Estimated by a model fitted to DFT

According to ML-predicted r2SCAN+rVV10, the pyrite CoS2(100)/orthorhombic Rb2Se3(010) interface (remark: this method failed a lab check: work of separation) has a separation work of 0.6 J/m2.
At the ML-predicted r2SCAN+rVV10 level, the hexagonal AlB2(0001)/hexagonal MoS2(0001) interface (remark: this method failed a lab check: work of separation) shows a separation work of 0.5 J/m2.
According to ML-predicted r2SCAN+rVV10, the B2 TbMg(110)/cubic LaPt2(110) interface has a separation work of 2.8 J/m2.
At the ML-predicted r2SCAN+rVV10 level, the hexagonal Re(10-10)/fcc Ac(100) interface shows a separation work of 3 J/m2.
At the ML-predicted r2SCAN+rVV10 level, Im-3m Cs(110) on R-3m TlBiTe2(10-14) (remark: this method failed a lab check: work of separation) shows a separation work of 0.8 J/m2.
At the ML-predicted r2SCAN+rVV10 level, the B2 TbMg(111)/antifluorite Rh2P(111) interface shows a separation work of 3.2 J/m2.
According to ML-predicted r2SCAN+rVV10, the tetragonal W5Si3(100)/tetragonal Ag2BaGeS4(001) interface (remark: this method failed a lab check: work of separation) has a separation work of 1.4 J/m2.
According to ML-predicted r2SCAN+rVV10, the orthorhombic NiSi(001)/cubic CoAl(111) interface has a separation work of 4.7 J/m2.
At the ML-predicted r2SCAN+rVV10 level, the trigonal Ni2In3(01-11)/orthorhombic AuSn4(110) interface shows a separation work of 1.5 J/m2.
According to ML-predicted r2SCAN+rVV10, the tetragonal TiAl(101)/hexagonal K3As(0001) interface (remark: this method failed a lab check: work of separation) has a separation work of 0.8 J/m2.
At the ML-predicted r2SCAN+rVV10 level, the cubic HfN(100)/tetragonal MoSi2(110) interface shows a separation work of 2.6 J/m2.
At the ML-predicted r2SCAN+rVV10 level, the tetragonal TeO2(110)/tetragonal CuGaSe2(101) interface shows a separation work of 0.6 J/m2.
According to ML-predicted r2SCAN+rVV10, the orthorhombic LaScO3(100)/orthorhombic BaZnF4(010) interface has a separation work of 1.1 J/m2.
According to ML-predicted r2SCAN+rVV10, the hexagonal ZrNi3(10-10)/chalcopyrite MgGeAs2(110) interface (remark: this method failed a lab check: work of separation) has a separation work of 2.8 J/m2.
At the ML-predicted r2SCAN+rVV10 level, the hexagonal Nb2AlC(10-10)/cubic HfRu(110) interface shows a separation work of 3.4 J/m2.
At the ML-predicted r2SCAN+rVV10 level, the B2 TiRe(110)/cubic HfRu(100) interface shows a separation work of 5.4 J/m2.